Approximate values: calculated results with some random noise added.

For reference, the approximate r²SCAN peak energy of the highest guest-atom jump for Zn migration by the vacancy mechanism in BAs (F-43m, zinc-blende, on B's site, paired with a vacancy of B, charge -4) (remark: The guest and the vacancy have formal charges of one sign, so they may repel, and be kept together only by the definition; In r2SCAN a form with the empty site further from the guest, or the host further rearranged, lies up to 0.2 eV below the lowest compact form; The r2SCAN search in 216 sites also met a path whose top is at only about 3.1 eV) is about 1.67 eV.
The segregation energy at the most favourable site obtained with approximate r²SCAN for Bi in Au at 750 K is about -0.83 eV.
The binding energy Eb for neutral pair from neutral constituents (energy cost of separating the pair) that approximate HSE06 assigns to an In–Mg defect pair (In(Hf)–Mg(Hf)) in m-HfO2 (remark: the host may rearrange around In_Hf–Mg_Hf(0)) is 1.1 eV.
We report the approximate r²SCAN (Ansatz, on VASP's structure) segregation energy relative to the bulk for S for Si in the film (site 5, with 6 Ti and 2 Si as neighbours) at a contact of amorphous Ti0.50Si0.50 on Si, sample 6 as -2.4 eV.
Modelling monolayer WTe2 stacked on monolayer MoSeS (remark: this method failed a lab check: barrier for holes) with approximate r²SCAN+rVV10 with HSE06 band edges, one finds that the VBM of MoSeS relative to WTe2 is -1.9 eV.
Modelling a Σ13(320) grain boundary in Mo (second structure) with C at interstitial site 1 with approximate r²SCAN, one finds that the average segregation energy per defect is about -2.70 eV.
The approximate r²SCAN+rVV10 value of the work of separation W_sep for rhombohedral Zr3O (10-11) on a hexagonal AuSn (10-10) substrate is 2.86 J/m^2.
System: V2Ga5 on 6H-SiC (000-1) (remark: this method failed its lab check); functional: approximate r²SCAN with HSE06 band edges; p-type SBH: 0.61 eV.
Using approximate r²SCAN with HSE06 band edges, we find that the n-type SBH for VSi2 on Si (001), with segregated S (remark: this method failed its lab check) is about 0.08 eV.
The approximate HSE06 number for the E(Ga site, 2nd In0.25Ga0.75As atomic layer) − E(main interface site) of Ga- or In-site Zn at the In0.25Ga0.75As-on-GaAs(001) interface (incorporated dose: 1.56x10^14 at/cm2) is 0.0 eV.
The approximate r²SCAN with HSE06 band edges value of the n-type SBH for Pd2Ge on ZnO (000-1) (remark: this method failed its lab check) is about 0.63 eV.
The approximate HSE06 data give the migration barrier for 3D diffusion for H migration by the interstitial mechanism in GaP (F-43m, zinc-blende, charge +1) as 1.15 eV.
The approximate HSE06 data give the binding energy Eb for neutral pair from neutral constituents (energy cost of separating the pair) for a B–O defect pair (B(N)–O(N)) in h-BN (No. 194) as 2.60 eV.
For In migration by the vacancy mechanism in Ag (Fm-3m, fcc, on Ag's site, paired with a vacancy of Ag), the E_bind of the vacancy-impurity complex (attractive if > 0) at the approximate r²SCAN level of theory is 0.1 eV.
For a W–O defect pair (W(Hf)–O(i)) in monoclinic ordered Hf0.5Zr0.5O2 (No. 7, atomically ordered alloy), the approximate HSE06 binding energy Eb for (W(Hf)-O(i))^•• formed from W(Hf)^•• + O(i)^× (energy cost of separating the pair) is 0.38 eV.
